# Output of a DFT surrogate for possibly hypothetical materials (not simulated directly)

compound	space group	system	functional	enthalpy of dissolution of the solute from its elemental form [eV]
hexagonal silver	P6_3/mmc	dilute Se solute	ML-r²SCAN	0.10